Machine-learning estimates, not calculations

- CuAu-I ordered InGaAs2, complex of the Zn_Ga substitutional defect and Na at a site normally held by Ga at nearest-neighbour separation, an ordered alloy: surrogate HSE06 (remark: shallow levels aren't counted) transition level below conduction band (-1/-2) 0.27 eV
- bulk 2H-WS2, Y on W's site next to interstitial Fe: surrogate HSE06 (remark: shallow levels aren't counted) distance of the 0/-1 level below the conduction band 0.54 eV
- 4H-SiC, Pd substituting for C paired with vanadium substituting for Si: ML-HSE06 (remark: shallow levels aren't counted) (-1/0) charge transition level below the CBM 1.22 eV
- bixbyite In2O3 (Ia-3), lithium replacing an indium atom next to the oxygen vacancy: estimated HSE06 (remark: shallow levels aren't counted) +1/0 level below the conduction band minimum 1.92 eV
- ceria (CeO2), Cd at a Ce site next to Sn at a Ce site: ML-predicted HSE06 (remark: shallow levels aren't counted) transition level below conduction band (0/-1) 2.49 eV
- rock-salt MgO, nearest-neighbour configuration of In occupying one Mg site and the Mg monovacancy: surrogate HSE06 (remark: shallow levels aren't counted) E_C − ε(+2/+1) 6.52 eV
- c-BN, Sn_B-H_i pair: ML-predicted HSE06 (remark: shallow levels aren't counted) CBM-referenced depth of ε(+2/0) 3.04 eV
- cubic BAs (F-43m), F on As's site next to Sc on B's site: ML-HSE06 (remark: shallow levels aren't counted) transition level below conduction band (+2/+1) 1.56 eV
- monoclinic Ga2O3, substitutional N on the O site paired with Y occupying one Ga site at nearest-neighbour distance: surrogate HSE06 (remark: shallow levels aren't counted) CBM-referenced depth of ε(+4/+2) 3.4 eV
- α-Al2O3, complex of Be on the Al sublattice and the O interstitial at nearest-neighbour separation: surrogate HSE06 (remark: shallow levels aren't counted) distance of the 0/-1 level below the conduction band 5.99 eV
- monoclinic HfO2, first-neighbour pair formed by substitutional B on the Hf site and the C interstitial: ML-HSE06 (remark: shallow levels aren't counted) charge transition level (-3/-4) below the conduction band minimum 0.15 eV
- wurtzite AlN, nearest-neighbour pair of a single Fe atom replacing Al and one N atom in an interstitial position: ML-HSE06 (remark: shallow levels aren't counted) distance of the -2/-4 level below the conduction band 0.17 eV
- hexagonal La2O3, interstitial Cr next to an interstitial H atom: ML-HSE06 (remark: shallow levels aren't counted) ε(-2/-3) measured down from the conduction band edge 0.07 eV
- 2H-WSe2, P on W's site next to Si on Se's site: ML-predicted HSE06 (remark: shallow levels aren't counted) CBM-referenced depth of ε(0/-1) 1.02 eV
- hexagonal GaN, vacancy on the Ga sublattice with one Ni atom in an interstitial position as its nearest neighbour: estimated HSE06 (remark: shallow levels aren't counted) transition level below conduction band (-1/-2) 0.54 eV
- InGaZnO4 (P2/m), empty Ga lattice site and one B atom in place of a host Zn atom side by side, an ordered alloy: estimated HSE06 (remark: shallow levels aren't counted) +1/-1 thermodynamic level below the CBM 1.65 eV
- ZnO, vanadium interstitial next to a Ge atom occupying a Zn lattice site: estimated HSE06 (remark: shallow levels aren't counted) (5+/4+) defect level below the bottom of the conduction band 1.96 eV
- zinc-blende SiGe (No. 216), substitutional Sn impurity at the Si site paired with a substitutional vanadium impurity at the Ge site, compositionally ordered alloy: ML-DFT-HSE06 (remark: shallow levels aren't counted) transition level below conduction band (+1/-1) 0.55 eV
- HfZrO4 (Pc), Ti on the Hf site beside substitutional Sr on the Hf sublattice, an ordered alloy: ML-HSE06 (remark: shallow levels aren't counted) depth of the +1/0 level below the CBM 4.94 eV
- rutile SnO2, nearest-neighbor pair of a missing O atom and Mg replacing a Sn atom: estimated HSE06 (remark: shallow levels aren't counted) transition level below conduction band (+1/0) 2.27 eV
- rhombohedral perovskite LaAlO3, single Ni interstitial as a nearest neighbour of one Li atom in place of a host La atom: ML-predicted HSE06 (remark: shallow levels aren't counted) +2/+1 transition level relative to the CBM (downward) 4.27 eV
- diamond, nearest-neighbor pair of substitutional beryllium on the carbon sublattice and beryllium on the carbon site: ML-estimated HSE06 (remark: shallow levels aren't counted) distance of the 0/-1 level below the conduction band 3.4 eV
- tetragonal SrTiO3, complex formed by a beryllium atom occupying a strontium lattice site and interstitial vanadium: estimated DFT-HSE06 (remark: shallow levels aren't counted) E_CBM - E(+1/0) 0.38 eV